ML-r2SCAN+rVV10 gives amorphous Ta49Ge27Si24 oxide (remark: a learned potential made the glass) a ΔE_form of -2.7 eV per atom.
ML-r2SCAN+rVV10 gives amorphous Ag66Al34 oxide (remark: a learned potential made the glass) a Young modulus of 79 GPa.
ML-r2SCAN predicts that tetragonal Cu3BSe4 in I-42m has a predicted E_g of 0.0 eV.
an ML model of a dielectric-dependent hybrid+SOC gives the BaTiO3/La0.5Bi0.5In0.5Lu0.5O3 interface grown on Sr0.5Pb0.5Sn0.75Ti0.25O3(001) (remark: this method failed a lab check) a conduction band lineup (La0.5Bi0.5In0.5Lu0.5O3 measured from BaTiO3) of 1.6 eV.